Estimated by a model fitted to DFT

{"formula": "zinc-blende ZnTe", "case": "vacancy-assisted diffusion of substitutional Se on Te sites, q = -2", "xc": "estimated DFT-r2SCAN", "migration barrier [eV]": 2.19}
{"formula": "ZnS", "sg": "F-43m", "case": "Ni migration by the vacancy mechanism, zinc-blende, on Zn's site, paired with a vacancy of Zn, charge 0", "xc": "ML-DFT-r2SCAN", "migration barrier [eV]": 1.7}
{"formula": "TiSi2", "sg": "Fddd", "case": "Ru migration by the vacancy mechanism, C54, on Si's site, paired with a vacancy of Si", "xc": "ML-estimated DFT-r2SCAN", "migration barrier [eV]": 1.6}
{"formula": "β-trisilicon tetranitride", "case": "B hopping between interstitial positions, q = +3", "xc": "ML-DFT-r2SCAN", "migration barrier [eV]": 0.56}
{"formula": "corundum aluminium oxide", "case": "vacancy-assisted diffusion of substitutional As on O sites, q = +1", "xc": "estimated DFT-HSE06", "migration barrier [eV]": 2.98}
{"formula": "zinc-blende cadmium(II) telluride", "case": "Zr hopping between interstitial positions, q = +3", "xc": "surrogate DFT-r2SCAN", "migration barrier [eV]": 1.39}
{"formula": "wurtzite zinc monoxide", "case": "vacancy-assisted diffusion of substitutional Nb on Zn sites, q = -1", "xc": "ML-predicted DFT-r2SCAN", "migration barrier [eV]": 1.61}
{"formula": "orthorhombic disilicon dinitride oxide", "case": "S hopping between interstitial positions, q = +1", "xc": "surrogate DFT-HSE06", "migration barrier [eV]": 0.8}
{"formula": "ZnSe", "sg": "F-43m", "case": "Br migration by the interstitial mechanism, zinc-blende, charge -1", "xc": "surrogate DFT-r2SCAN", "migration barrier [eV]": 0.97}
{"formula": "zircon-type ZrSiO4", "case": "Sb hopping between interstitial positions, q = +5", "xc": "ML-DFT-r2SCAN", "migration barrier [eV]": 2.02}
{"formula": "YOF", "sg": "R-3m", "case": "C migration by the interstitial mechanism, rhombohedral, charge +2", "xc": "estimated DFT-r2SCAN", "migration barrier [eV]": 1.17}
{"formula": "WC-type tantalum(III) nitride", "case": "vacancy-assisted diffusion of substitutional Sr on Ta sites", "xc": "estimated DFT-r2SCAN", "migration barrier [eV]": 4.09}
{"formula": "zinc-blende gallium monoarsenide", "case": "Cr hopping between interstitial positions, q = +3", "xc": "ML-DFT-HSE06", "migration barrier [eV]": 1.35}
{"formula": "WS2", "sg": "P63/mmc", "case": "Cr migration by the interstitial mechanism, bulk 2H, charge +1", "xc": "ML-predicted DFT-r2SCAN", "migration barrier [eV]": 1.03}
{"formula": "SnO2", "sg": "P42/mnm", "case": "C migration by the vacancy mechanism, rutile, on Sn's site, paired with a vacancy of Sn, charge -4", "xc": "ML-DFT-r2SCAN", "migration barrier [eV]": 2.46}
{"formula": "garnet Y3Al5O12", "case": "S hopping between interstitial positions, q = +2", "xc": "ML-DFT-r2SCAN", "migration barrier [eV]": 1.19}